Values estimated by a neural network for possibly hypothetical materials (not calculations).

crystal & method & unrelaxed work of separation [J/m²] \\
\hline
palladium (110)/1L-PdSe₂ contact & ML-r2SCAN+rVV10 & 1.90 \\
monolayer MoSe2 on AuAl2(111) & ML-r2SCAN+rVV10 & 0.61 \\